The numbers that follow are not calculations or measurements: all are machine-learned estimates of what the specified method would give. Some random noise has been added.

For the defect formed when a vacancy on the Te sublattice captures the Al interstitial in zinc-blende CdTe, ML-estimated HSE06 gives the binding energy (cost of moving the two defects far apart, all species neutral) as 1.7 eV.
The value we adopt for the ML-estimated HSE06 pairwise binding energy of a defect pair in GaAs with an interstitial Na atom next to the Re-on-Ga substitution (remark: all defects neutral) is 0.2 eV.
In this work, the pair stabilization energy (energy saved by combining two neutral defects into a neutral complex) for B at an interstitial site directly beside La substituting for Y in Y2O3 at the ML-estimated HSE06 level is 1.1 eV.
For a system consisting of the nearest-neighbour pair of Bi substituting for S and the Fe-on-Mo substitution in monolayer MoS2 (remark: all defects neutral), the ML-estimated HSE06 binding energy is 1.67 eV.
Modelling the nearest-neighbour configuration of the Mn_Ga substitutional defect and Si on the As sublattice in GaAs (F-43m) with ML-estimated HSE06, one finds that the neutral-pair binding energy (positive when the pair is more stable than its separate neutral parts) is about -0.17 eV.
Our ML-estimated HSE06 estimate of the defect-pair binding energy for In occupying one Zn site immediately neighbouring the Nb_Zn substitutional defect in wurtzite ZnO (remark: all defects neutral) is 0.0 eV.
For the first-neighbour pair formed by the La-on-Mg substitution and Ni substituting for Mg in MgO (Fm-3m), ML-estimated HSE06 gives the neutral complex binding energy as about 1.9 eV.
At the ML-estimated HSE06 level, the neutral binding energy (referenced to the two isolated neutral defects, positive if pairing is favoured) for MgO (Fm-3m) containing substitutional Fe on the Mg site and one Fe atom in an interstitial position as nearest neighbours is 2.77 eV.
